These calculated values have been blurred a little, so none is exact

Within approximate HSE, S on Ge's site next to interstitial F in diamond-cubic Ge [Fd-3m] is found to have a binding energy (energy released on pairing) for Fermi energy at the conduction band edge of 0.39 eV. Within approximate HSE, a pair made of boron substituting for silicon and tin substituting for germanium (B_{Si}–Sn_{Ge}) in zinc blende SiGe (ordered alloy) (remark: B_Si–Sn_Ge(-1) can rearrange into a lower defect; B_Si(-1) can rearrange into a lower defect; Sn_Ge(0) can rearrange into a lower defect) is found to have a binding energy (energy released on pairing) for neutral defects of -0.1 eV.